Properties predicted by machine learning:

ML-r²SCAN and HSE06 gives Ag₄B₃Ge₄InSe₁₆ [I4̄, tetragonal] a static relative permittivity of 9.8.
ML-r²SCAN and r²SCAN+rVV10 predicts that C₂₆H₄₈N₂O₄ [P1̄, triclinic] has a static relative permittivity of 3.62.